Output of a DFT surrogate for possibly hypothetical materials (not simulated directly)

Q: What does ML-r²SCAN+rVV10 give for sodium magnesium fluoride (010) (Pnma)/lanthanum aluminate (01-12) (R-3c) (remark: this method failed a lab check)?
A: The interface separation energy is 1.48 J m-2.

Q: What does ML-r2SCAN meta-GGA give for Cu3LaO4 (110) in Pm-3n?
A: The r²SCAN adsorption energy of H is -1.21 eV.